Machine-learning estimates, not calculations

| compound | symmetry | case | method | result |
|---|---|---|---|---|
| baddeleyite-type HfO$_2$ | - | (H$_\text{i}$ + Hf$_\text{i}$) complex | ML-estimated DFT-HSE06 | pair binding energy ((H$_\text{i}$-Hf$_\text{i}$)$^{0}$ formed from H$_\text{i}^{-}$ + Hf$_\text{i}^{+}$, isolated defects minus complex) 1.16 eV |
| alpha-Ge | - | (Si$_\text{Ge}$ + Fe$_\text{i}$) complex | surrogate DFT-HSE06 | pair binding energy ((Si$_\text{Ge}$-Fe$_\text{i}$)$^{+}$ formed from Si$_\text{Ge}^{0}$ + Fe$_\text{i}^{+}$, isolated defects minus complex) 0.07 eV |
| monoclinic ZrO2 | P21/c | Ag on Zr's site next to interstitial Ni | surrogate DFT-HSE06 | pair binding energy (neutral pair from neutral constituents, isolated defects minus complex) 4.73 eV |
| tetragonal SrTiO3 | I4/mcm | Se on O's site next to interstitial Li | estimated DFT-HSE06 | pair binding energy ((Se$_\text{O}$-Li$_\text{i}$)$^{3+}$ formed from Se$_\text{O}^{2+}$ + Li$_\text{i}^{+}$, isolated defects minus complex) 0.01 eV |
| beta-Si3N4 | P63/m | As on Si's site next to Ti on Si's site | surrogate DFT-HSE06 | pair binding energy ((As$_\text{Si}$-Ti$_\text{Si}$)$^{+}$ formed from As$_\text{Si}^{+}$ + Ti$_\text{Si}^{0}$, isolated defects minus complex) 0.08 eV |
| 2H-MoS2 | P63/mmc | Mg on Mo's site next to interstitial Co | estimated DFT-HSE06 | pair binding energy ((Mg$_\text{Mo}$-Co$_\text{i}$)$^{0}$ formed from Mg$_\text{Mo}^{-}$ + Co$_\text{i}^{+}$, isolated defects minus complex) 0.95 eV |
| corundum (Al$_2$O$_3$) | - | (As$_\text{O}$ + Cr$_\text{i}$) complex | estimated DFT-HSE06 | pair binding energy ((As$_\text{O}$-Cr$_\text{i}$)$^{+}$ formed from As$_\text{O}^{0}$ + Cr$_\text{i}^{+}$, isolated defects minus complex) 2.03 eV |
| wurtzite ZnO | P63mc | As on Zn's site next to interstitial F | estimated DFT-HSE06 | pair binding energy ((As$_\text{Zn}$-F$_\text{i}$)$^{0}$ formed from As$_\text{Zn}^{+}$ + F$_\text{i}^{-}$, isolated defects minus complex) 0.87 eV |
| beta-Ga$_2$O$_3$ | - | (Ge$_\text{Ga}$ + P$_\text{Ga}$) complex | ML-DFT-HSE06 | pair binding energy (neutral pair from neutral constituents, isolated defects minus complex) 0.19 eV |
| HfZrO$_4$ | Pc | (Mg$_\text{Zr}$ + Mg$_\text{Zr}$) complex, ordered alloy structure | ML-DFT-HSE06 | pair binding energy ((Mg$_\text{Zr}$-Mg$_\text{Zr}$)$^{2-}$ formed from Mg$_\text{Zr}^{2-}$ + Mg$_\text{Zr}^{0}$, isolated defects minus complex) 1.04 eV |
| anatase TiO2 | I41/amd | Ta on Ti's site next to interstitial H | ML-DFT-HSE06 | pair binding energy ((Ta$_\text{Ti}$-H$_\text{i}$)$^{2+}$ formed from Ta$_\text{Ti}^{+}$ + H$_\text{i}^{+}$, isolated defects minus complex) -0.15 eV |
| zinc-blende GaAs | F-43m | Cu on Ga's site next to interstitial Ni | estimated DFT-HSE06 | pair binding energy (Fermi level at the conduction band minimum, isolated defects minus complex) 0.34 eV |
| rutile GeO2 | P42/mnm | Cu on Ge's site next to interstitial Cu | ML-estimated DFT-HSE06 | pair binding energy (neutral pair from neutral constituents, isolated defects minus complex) 6.07 eV |
| α-SnO | P4/nmm | Nb on Sn's site next to Sc on Sn's site | estimated DFT-HSE06 | pair binding energy (Fermi level in the middle of the gap, isolated defects minus complex) 0.33 eV |
| A-type La$_2$O$_3$ | - | (Cl$_\text{O}$ + Se$_\text{O}$) complex | ML-DFT-HSE06 | pair binding energy ((Cl$_\text{O}$-Se$_\text{O}$)$^{5+}$ formed from Cl$_\text{O}^{+}$ + Se$_\text{O}^{4+}$, isolated defects minus complex) 0.1 eV |
| 4H-SiC | P6$_3$mc | (Te$_\text{Si}$ + Te$_\text{Si}$) complex | estimated DFT-HSE06 | pair binding energy ((Te$_\text{Si}$-Te$_\text{Si}$)$^{2+}$ formed from Te$_\text{Si}^{+}$ + Te$_\text{Si}^{+}$, isolated defects minus complex) 0.31 eV |
| bixbyite Y$_2$O$_3$ | - | Y-site Ti complexed with a vanadium interstitial defect | ML-predicted DFT-HSE06 | pair binding energy (Fermi level at the conduction band minimum, isolated defects minus complex) 0.72 eV |
| alpha-quartz SiO2 | P3221 | vacancy of O next to interstitial Na | surrogate DFT-HSE06 | pair binding energy ((V$_\text{O}$-Na$_\text{i}$)$^{+}$ formed from V$_\text{O}^{0}$ + Na$_\text{i}^{+}$, isolated defects minus complex) -0.02 eV |
| wurtzite GaN | P63mc | interstitial C next to interstitial Ga | surrogate DFT-HSE06 | pair binding energy (neutral pair from neutral constituents, isolated defects minus complex) 2.78 eV |
| zinc blende SiGe | F$\bar{4}$3m | (As$_\text{Si}$ + Be$_\text{Si}$) complex, ordered alloy structure | estimated DFT-HSE06 | pair binding energy (Fermi level at the valence band maximum, isolated defects minus complex) 0.58 eV |
| 2H-WSe$_2$ | P6$_3$/mmc | (O$_\text{Se}$ + Zr$_\text{W}$) complex | ML-estimated DFT-HSE06 | pair binding energy (Fermi level at the conduction band minimum, isolated defects minus complex) 0.49 eV |
| c-In$_2$O$_3$ | - | (Al$_\text{In}$ + Mo$_\text{In}$) complex | estimated DFT-HSE06 | pair binding energy (neutral pair from neutral constituents, isolated defects minus complex) 0.01 eV |
| zinc blende ZnSe | F$\bar{4}$3m | (Cl$_\text{Se}$ + C$_\text{i}$) complex | surrogate DFT-HSE06 | pair binding energy (neutral pair from neutral constituents, isolated defects minus complex) 1.55 eV |